Surrogate-model predictions

Crystal; Space group; System; Theory; Defect-pair binding energy for Mo_Ge(+1) + K_i(+1) → Mo_Ge–K_i(+2) [eV]
rutile GeO2; P42/mnm; Mo on Ge's site next to interstitial K; ML-predicted HSE06; -0.25